Surrogate-model predictions

At the ML-r²SCAN+rVV10 level, a film of InAs(111)A [F-43m] on CdSe(0001)B [P6_3mc] shows a work of separation of 1.51 J/m².
According to ML-r²SCAN+rVV10, a film of Nb2C(100) [Pnma] on SrMg(110) [Pm-3m] has a work of separation of 2.13 J/m².